Task: estimate the ML-DFT-HSE06 result for the (0001) surface of rhombohedral BiNaTe₂ [#166] (from the bulk band edges).
Answer: VBM depth below vacuum 3.85 eV

Task: estimate the ML-r²SCANh result for monoclinic B₂CaMgO₅ [#14] (remark: without LO-TO splitting).
Answer: highest phonon wavenumber at q = 0 (without LO–TO splitting) 1462 cm^-1

Q: What does ML-G0W0 with spin-orbit coupling give for cubic CaNa₂Si [#216]?
A: The estimated energy band gap is 1.02 eV.

Task: estimate the ML-r²SCAN with HSE06 band edges result for a RhSn/ZnO (0001) Schottky contact (remark: this method failed a lab check).
Answer: E_c − E_F at the interface -0.22 eV

Task: estimate the ML-r²SCAN with HSE06 band edges result for interstitial Li in Y6TeO12 [R-3] (in the growth that favours it most) (remark: further charges may be stable).
Answer: formation energy (E_F = E_g/2) 0.94 eV

Task: estimate the ML-r²SCAN with HSE06's shift result for (TeO₂)₀.₈₈(PbO)₀.₁₂ glass (remark: a learned potential made the glass; this method failed a lab check).
Answer: estimated Tauc optical gap 3.56 eV

Task: estimate the ML-r²SCAN+rVV10 result for Mg3ZnTe4 [P1].
Answer: estimated energy band gap 2.63 eV

Q: What does ML-r²SCAN+rVV10 with HSE06 band edges give for a BaSe₃ (100)/SrZn₂P₂ (0001) stack?
A: The valence band offset ΔE_v (positive if lower in the substrate) is -1.11 eV.

Task: estimate the ML-DFT-r2SCAN result for the (110) surface of tetragonal FeHgMgO₂S₂ [#122] (from the bulk band edges).
Answer: VBM depth below vacuum 5.55 eV

Q: What does an ML model of a dielectric-dependent hybrid+SOC give for the interface of K₀.₅Na₀.₅Nb₀.₇₅Sb₀.₂₅O₃ with BiGaO₃, strained to K₀.₅Ag₀.₅TaO₃ (001) (remark: this method failed a lab check)?
A: The conduction band offset ΔE_c (positive if lower in the first layer) is 0.86 eV.

Q: What does ML-r²SCAN+rVV10 give for Na2Gd4AgSnSb2 [I4/mmm]?
A: The estimated energy band gap is 0.00 eV.

Task: estimate the ML-DFT-r2SCAN result for a crystalline MoWC₂/a-Al₂O₃ stack (remark: a learned potential made the glass; this method failed a lab check).
Answer: gate electrode EWF 4.19 eV

Task: estimate the ML-r²SCAN+rVV10 result for monoclinic O₄PdZr [#10].
Answer: rigidity modulus 79 GPa

Q: What does ML-DFT-PBEsol give for orthorhombic Cu₃Sb₂Te₃ [#59]?
A: The formation enthalpy is -0.02 eV per atom.

Q: What does ML-DFT-r2SCAN give for the (100) surface of tetragonal Mg₅Sc₄Zr [#123]?
A: The meta-GGA (r2SCAN) adsorption energy for *H is -1.05 eV.

Q: What does ML-r²SCAN with hybrid band edges give for a film of a-Hf₀.₇Sn₀.₃O₂ on GaN (remark: a learned potential made the glass; this method failed a lab check)?
A: The electron injection barrier is 0.61 eV.

Task: estimate the ML-DFT-r2SCAN result for Ca3C3Se [P1] (remark: without LO-TO splitting).
Answer: highest phonon wavenumber at q = 0 (without LO–TO splitting) 1685 cm^-1

Task: estimate the ML-DFT-r2SCAN result for the (100) surface of tetragonal La₂Pt₂Sr [#127].
Answer: work function φ 2.73 eV

Q: What does an ML model of a learned potential give for Ge₂₉Sb₁₂Te₅₉ glass?
A: The dens. is 5.67 g/cm³.

Q: What does ML-DFT-r2SCAN give for the (100) surface of orthorhombic CTa₃ [#59]?
A: The work function φ is 4.66 eV.

Q: What does an ML model of a dielectric-dependent hybrid+SOC give for KTa0.5Nb0.5O3/SrZrO3 on SrTiO3(001) (remark: this method failed a lab check)?
A: The conduction band offset ΔE_c (positive if lower in the first layer) is 2.31 eV.

Task: estimate the ML-DFT-r2SCAN result for the (11-21) surface of Sn2Sb3Te6Ir5 [P3m1].
Answer: work function φ 4.68 eV

Q: What does ML-DFT-r2SCAN give for Hg solute in Ru at 750 K?
A: The free energy of grain boundary segregation is -0.88 eV.

Task: estimate the ML-HSE06+SOC result for monoclinic AlSbTe₃ [#10].
Answer: effective hole mass 0.35 mₑ